Within ML-r²SCAN+rVV10 with HSE06 band edges, Pm-3m HfIr3(111) on Fm-3m MgO(100) (remark: this method failed a lab check) is found to have an electron barrier of 3.4 eV.

Within ML-r2SCAN, amorphous SiO2/HfO2 with an oxide layer of 75% Pb and 25% Sc (remark: a learned potential made the glass; this method failed a lab check; the HfO2 is largely crystalline) is found to have a threshold shift of -0.76 V.

Within ML-DD-r²SCANH with spin-orbit coupling, orthorhombic CaSiAsP in #24 is found to have an estimated band gap of 1.8 eV.

Within ML-r²SCAN+rVV10, monoclinic KZnBP2O8 in #15 is found to have a shear modulus of 23 GPa.

Within ML-r2SCAN, non-crystalline Mg-Si-O (cation ratio Mg:Si = 55:45) (remark: a learned potential made the glass) is found to have a formation energy of -2.9 eV/atom.

crystalline AgMn on amorphous HfO2 was studied in ML-r2SCAN (remark: a learned potential made the glass), where its unrelaxed work of separation equals 0.9 J/m².

ZnSiP2 in P-42c was studied in ML-r2SCAN, where its estimated band gap equals 1.2 eV.

The (21-30) facet of trigonal Li2SiF6 in #150 was studied in ML-r²SCAN+rVV10, where its ionization potential equals 9.4 eV.